ML estimates (not calculations):

At the ML-HSE06 level, the (001) surface of Cs2MnBr4 (I4/mmm) (from the bulk band edges) shows an electron affinity of 1.0 eV.
At the ML-HSE06 level, the (001) surface of CsAlSi7Te12 (P1) (from the bulk band edges) shows an electron affinity of 2.9 eV.
According to ML-HSE06, the (100) facet of CaO3Te (P4_1) (from the bulk band edges) has an electron affinity of 1.8 eV.
According to ML-HSE06, the (20-1) facet of Cu2GeIn2S6 (Cc) (from the bulk band edges) has an electron affinity of 4.6 eV.